1. BiGaO3/Na0.5K0.5NbO3, (001) orientation, at the in-plane lattice constant of SrTiO3: an ML model of a dielectric-dependent hybrid+SOC (remark: this method failed a lab check) conduction band offset Ec(second layer) − Ec(first layer) -0.87 eV
2. NaTaO3/CaHf0.5Ti0.5O3 on BiSc0.75Lu0.25O3(001): an ML model of a dielectric-dependent hybrid+SOC (remark: this method failed a lab check) conduction band offset Ec(second layer) − Ec(first layer) 0.52 eV
3. Y0.5La0.5GaO3/sodium antimonate, (001) orientation, at the in-plane lattice constant of LSAT: an ML model of a dielectric-dependent hybrid+SOC (remark: this method failed a lab check) conduction band offset Ec(second layer) − Ec(first layer) -3.21 eV
4. CaHf0.5Zr0.5O3/lead metastannate, (001) orientation, at the in-plane lattice constant of GdScO3: an ML model of a dielectric-dependent hybrid+SOC (remark: this method failed a lab check) conduction band offset Ec(second layer) − Ec(first layer) -2.35 eV
5. Bi0.5La0.5InO3/Sr0.5Pb0.5Hf0.75Ti0.25O3, (001) orientation, at the in-plane lattice constant of PbSnO3: an ML model of a dielectric-dependent hybrid+SOC (remark: this method failed a lab check) conduction band offset Ec(second layer) − Ec(first layer) -0.36 eV
6. lead hafnate/BaSn0.75Hf0.25O3, (001) orientation, at the in-plane lattice constant of Ba0.5Pb0.5Sn0.5Hf0.5O3: an ML model of a dielectric-dependent hybrid+SOC (remark: this method failed a lab check) conduction band offset Ec(second layer) − Ec(first layer) -0.29 eV
7. potassium niobate/BaTi0.5Zr0.5O3, (001) orientation, at the in-plane lattice constant of LaInO3: an ML model of a dielectric-dependent hybrid+SOC (remark: this method failed a lab check) conduction band offset Ec(second layer) − Ec(first layer) 1.10 eV
8. potassium tantalate/Pb0.5Ba0.5HfO3, (001) orientation, at the in-plane lattice constant of SrZr0.5Sn0.5O3: an ML model of a dielectric-dependent hybrid+SOC (remark: this method failed a lab check) conduction band offset Ec(second layer) − Ec(first layer) 1.12 eV
9. NaTaO3/KTa0.5Nb0.5O3 on Ba0.5Ca0.5TiO3(001): an ML model of a dielectric-dependent hybrid+SOC (remark: this method failed a lab check) conduction band offset Ec(second layer) − Ec(first layer) -0.79 eV
10. Ba0.5Sr0.5Sn0.5Ti0.5O3/barium titanate, (001) orientation, at the in-plane lattice constant of GdScO3: an ML model of a dielectric-dependent hybrid+SOC (remark: this method failed a lab check) conduction band offset Ec(second layer) − Ec(first layer) -1.38 eV
11. AgNbO3/CaZrO3 on BaTiO3(001): an ML model of a dielectric-dependent hybrid+SOC (remark: this method failed a lab check) conduction band offset Ec(second layer) − Ec(first layer) 2.69 eV
12. β-AlIn0.25Ga0.75O3/β-Al0.5In0.25Ga1.25O3 on β-Al0.75Ga1.25O3(−201): an ML model of a dielectric-dependent hybrid+SOC (remark: this method failed a lab check) conduction band offset Ec(second layer) − Ec(first layer) -0.37 eV